{"formula": "HfSc9Ti2In4GaAg", "sg": "P3m1", "xc": "ML-r2SCAN meta-GGA", "remark": "probably metallic, and in good metals electrons carry most of the heat", "minimum lattice thermal conductivity κ_min [W/(m·K)]": 0.739}
{"formula": "LaYGa2Te2", "sg": "I-4", "xc": "ML-r2SCAN meta-GGA", "minimum lattice thermal conductivity κ_min [W/(m·K)]": 0.517}
{"formula": "intermetallic LaMg16Ga4Ru", "sg": "C2/m", "xc": "ML-r2SCAN meta-GGA", "remark": "probably metallic, and in good metals electrons carry most of the heat", "minimum lattice thermal conductivity κ_min [W/(m·K)]": 0.84}
{"formula": "SnMnOF2", "sg": "C2/m", "xc": "ML-r2SCAN+rVV10", "minimum lattice thermal conductivity κ_min [W/(m·K)]": 0.808}
{"formula": "C6H10N8O8Mg3", "sg": "P21/c", "xc": "ML-r2SCAN+rVV10", "minimum lattice thermal conductivity κ_min [W/(m·K)]": 1.61}
{"formula": "rubidium hafnium fluoride (Rb2HfF6)", "sg": "P-3m1", "xc": "ML-r2SCAN meta-GGA", "minimum lattice thermal conductivity κ_min [W/(m·K)]": 0.554}
{"formula": "intermetallic Ta2WTh2", "sg": "P4/mbm", "xc": "ML-r2SCAN meta-GGA", "remark": "probably metallic, and in good metals electrons carry most of the heat", "minimum lattice thermal conductivity κ_min [W/(m·K)]": 0.478}
{"formula": "intermetallic La3NiIn2", "sg": "P-3m1", "xc": "ML-r2SCAN meta-GGA", "remark": "probably metallic, and in good metals electrons carry most of the heat", "minimum lattice thermal conductivity κ_min [W/(m·K)]": 0.371}